Machine-learning estimates, not calculations

ML-HSE06 predicts that one Li atom in an interstitial position next to one N atom in an interstitial position in zinc-blende GaAs has a pair binding energy (Li_i(+1) + N_i(0) → Li_i–N_i(+1)) of 0.38 eV. ML-predicted HSE06 predicts that substitutional Cd on the Ga site and the As_O substitutional defect on neighbouring sites in β-Ga2O3 [C2/m] has a binding energy (positive if they attract) (As_O(-1) + Cd_Ga(-1) → As_O–Cd_Ga(-2)) of -0.48 eV. ML-r2SCAN predicts that interstitial C atoms in charge state -2 in garnet Y3Al5O12 has a rate-limiting migration barrier of 1.33 eV. surrogate HSE06 gives the Re_Al-Na_i complex in α-Al2O3 [R-3c] (remark: shallow levels aren't counted) a -2/-3 thermodynamic level (from VBM) of 7.89 eV. surrogate HSE06 predicts that the Cl_N-Te_N pair in hexagonal GaN has a binding energy at E_F = the conduction band's bottom of 0.17 eV. ML-estimated HSE06 predicts that Ga on Si's site next to a vacancy of Si in 3C-SiC (remark: shallow levels aren't counted) has a ε(+1/0) referenced to the valence band edge of 0.06 eV. ML-predicted HSE06 gives the K interstitial and the O monovacancy side by side in A-type La2O3 (remark: shallow levels aren't counted) a -1/-2 ionization level above the VBM of 5.27 eV. estimated HSE06 gives the 1NN complex of F occupying one O site with a single Fe atom replacing Ti in anatase TiO2 [I41/amd] a binding energy of the neutral pair of 2.41 eV. estimated HSE06 gives Sn on Mg's site next to interstitial Be in MgO [Fm-3m] (remark: shallow levels aren't counted) a +2/0 transition level relative to the CBM (downward) of 1.43 eV. estimated HSE06 predicts that Ga on Zr's site next to interstitial Ni in monoclinic ZrO2 has a binding energy (positive if they attract) (Ga_Zr(-1) + Ni_i(+1) → Ga_Zr–Ni_i(0)) of 0.94 eV. surrogate HSE06 predicts that a single Re atom replacing W adjacent to one Zr atom in place of a host W atom in 2H-WSe2 [P63/mmc] has a binding energy in the neutral charge state of 1.44 eV. ML-estimated HSE06 gives the Al_Hf-Si_O pair in monoclinic HfO2 a binding energy with the Fermi level at mid-gap of 3.15 eV.